BaY2Sb3 (Immm, no. 71) / ML-r2SCAN+rVV10 / maximum ρλ over the transport axes 41.1 ×10⁻¹⁶ Ω m²
Zn3GaMn (P6_3mc, no. 186) / ML-r²SCAN / maximum ρλ over the transport axes 19.1 ×10⁻¹⁶ Ω m²
Zr2NiCo (Amm2, no. 38) / ML-r²SCAN / maximum ρλ over the transport axes 17.7 ×10⁻¹⁶ Ω m²
HfVAu4 (P4/mmm, no. 123) / ML-r²SCAN / maximum ρλ over the transport axes 56 ×10⁻¹⁶ Ω m²
Zr3MnNi8 (R3m, no. 160) / ML-r²SCAN / maximum ρλ over the transport axes 24.8 ×10⁻¹⁶ Ω m²
Sb2Ta4Re3C3 (C2/c, no. 15) / ML-r²SCAN / maximum ρλ over the transport axes 33.2 ×10⁻¹⁶ Ω m²
ScZrTc (I4mm, no. 107) / ML-r²SCAN / maximum ρλ over the transport axes 24.5 ×10⁻¹⁶ Ω m²
Ba2GaGe3O9 (Cmmm, no. 65) / ML-r2SCAN+U / maximum ρλ over the transport axes 144 ×10⁻¹⁶ Ω m²